Estimates, from a fitted model

Re0.9Ni0.1 -> ML-estimated volume per atom: 14.13 Å^3
"Rb5TaO5","ML-estimated volume per atom","21.7 Å³"